Estimates from a network trained on simulations for materials that may not exist

We ran ML-HSE06 with spin–orbit coupling on the interface of InAs with In$_{0.3125}$Al$_{0.6875}$As$_{0.9375}$Sb$_{0.0625}$ on a (001) InP substrate and found that its estimated band gap of InAs is 0.324 eV.

When the interface of ZnSe with GaPSb (50% Sb) on a (110) GaP substrate is calculated with ML-HSE06 with spin–orbit coupling, the estimated band gap of ZnSe is 2.08 eV.

We ran ML-HSE06 with spin–orbit coupling on Al0.8125Ga0.1875As0.5Sb0.5/In0.875Al0.125As0.875Sb0.125 on InAs0.625Sb0.375(110) and found that its estimated band gap of Al$_{0.8125}$Ga$_{0.1875}$As$_{0.5}$Sb$_{0.5}$ is 0.74 eV.

When In0.125Ga0.875P/Si0.21875Ge0.78125 on Al0.625Ga0.375P(001) is calculated with ML-HSE06 with spin–orbit coupling, the estimated band gap of In$_{0.125}$Ga$_{0.875}$P is 2.06 eV.

We ran ML-HSE06 with spin–orbit coupling on the interface of In$_{0.375}$Ga$_{0.625}$As$_{0.375}$Sb$_{0.625}$ with Hg$_{0.5}$Zn$_{0.0625}$Mg$_{0.4375}$Se on a (001) GaSb substrate and found that its estimated band gap of In$_{0.375}$Ga$_{0.625}$As$_{0.375}$Sb$_{0.625}$ is 0.259 eV.

We ran ML-HSE06 with spin–orbit coupling on the interface of GaAsSb (68.75% Sb) with In$_{0.125}$Al$_{0.625}$Ga$_{0.25}$As$_{0.375}$P$_{0.625}$ on a (001) InP substrate and found that its estimated band gap of GaAs$_{0.3125}$Sb$_{0.6875}$ is 0.64 eV.

When In0.5Ga0.5As/Al0.875Ga0.125As0.9375Sb0.0625 on InP(001) is calculated with ML-HSE06 with spin–orbit coupling, the estimated band gap of In$_{0.5}$Ga$_{0.5}$As is 0.65 eV.

When the interface of InGaSb (43.75% In) with In$_{0.25}$Al$_{0.375}$Ga$_{0.375}$Sb on a (001) GaSb substrate is calculated with ML-HSE06 with spin–orbit coupling, the estimated band gap of In$_{0.4375}$Ga$_{0.5625}$Sb is 0.328 eV.

We ran ML-HSE06 with spin–orbit coupling on In0.125Al0.875N/Al0.8125Ga0.1875N on GaN(0001) and found that its estimated band gap of In$_{0.125}$Al$_{0.875}$N is 4.36 eV.

When the interface of ZnSeTe (31.25% Te) with Ge on a (110) Cd$_{0.625}$Mg$_{0.375}$S substrate is calculated with ML-HSE06 with spin–orbit coupling, the estimated band gap of ZnSe$_{0.6875}$Te$_{0.3125}$ is 1.87 eV.

When the interface of InAlP (93.75% In) with InGaSb (18.75% In) on a (001) Al$_{0.625}$Ga$_{0.375}$As$_{0.4375}$Sb$_{0.5625}$ substrate is calculated with ML-HSE06 with spin–orbit coupling, the estimated band gap of In$_{0.9375}$Al$_{0.0625}$P is 1.39 eV.

We ran ML-HSE06 with spin–orbit coupling on the interface of In$_{0.625}$Al$_{0.0625}$Ga$_{0.3125}$P with GaAsP (87.5% P) on a (001) GaAs substrate and found that its estimated band gap of In$_{0.625}$Al$_{0.0625}$Ga$_{0.3125}$P is 1.84 eV.

We ran ML-HSE06 with spin–orbit coupling on the interface of In$_{0.3125}$Al$_{0.375}$Ga$_{0.3125}$As$_{0.4375}$P$_{0.5625}$ with GaAsP (25% P) on a (110) Ge substrate and found that its estimated band gap of In$_{0.3125}$Al$_{0.375}$Ga$_{0.3125}$As$_{0.4375}$P$_{0.5625}$ is 1.98 eV.

We ran ML-HSE06 with spin–orbit coupling on the interface of AlAsSb (18.75% Sb) with GaSb on a (001) InAs substrate and found that its estimated band gap of AlAs$_{0.8125}$Sb$_{0.1875}$ is 1.14 eV.

When Hg0.25Zn0.75Te/In0.3125Al0.6875As0.5Sb0.5 on InP(110) is calculated with ML-HSE06 with spin–orbit coupling, the estimated band gap of Hg$_{0.25}$Zn$_{0.75}$Te is 1.12 eV.

We ran ML-HSE06 with spin–orbit coupling on the interface of MgSTe (56.25% Te) with In$_{0.0625}$Al$_{0.875}$Ga$_{0.0625}$Sb on a (001) In$_{0.8125}$Al$_{0.1875}$P substrate and found that its estimated band gap of MgS$_{0.4375}$Te$_{0.5625}$ is 2.47 eV.